Surrogate-model predictions

Compound & Functional & Remark & Result \\
\hline
Pnma SrRuO$_3$(010)/P6/mmm YCo$_5$(10$\bar{1}$0) stack & ML-r2SCAN+rVV10 & - & work per unit area to separate the interface into two free surfaces 3.75 J/m2 \\
P$\bar{3}$1c Ti$_6$O(10$\bar{1}$0)/P$\bar{6}$m2 ZrTe(10$\bar{1}$1) stack & ML-r2SCAN+rVV10 & - & work per unit area to separate the interface into two free surfaces 2.91 J/m2 \\
I4/mmm Pr$_2$O$_2$Te(101)/P6$_3$mc PbI$_2$(0001) [4H polytype] stack & ML-r2SCAN+rVV10 & - & work per unit area to separate the interface into two free surfaces 0.24 J/m2 \\
P6/mmm ZrB2(10-11) on Ia-3 La2O3(110) & ML-r2SCAN+rVV10 & this method failed a lab check: work of separation & work per unit area to separate the interface into two free surfaces 1.3 J/m2 \\
rutile-structured MgF$_2$(100)–Li(110) interface & ML-r2SCAN+rVV10 & this method failed a lab check: a work of adhesion's change between two substrates & reversible work per unit area to separate the interface into two free surfaces 0.6 J/m2 \\
P6/mmm BaAg5(10-10) on P6/mmm VB2(10-12) & ML-r2SCAN+rVV10 & - & work per unit area to separate the interface into two free surfaces 2.5 J/m2 \\
Pm$\bar{3}$m BaMoO$_3$(111)/Fm$\bar{3}$m Co(111) stack & ML-r2SCAN+rVV10 & - & work per unit area to separate the interface into two free surfaces 3.07 J/m2 \\
P4/mmm TiAl(101)/Pm$\bar{3}$m YAg(110) stack & ML-r2SCAN+rVV10 & - & work per unit area to separate the interface into two free surfaces 2.57 J/m2 \\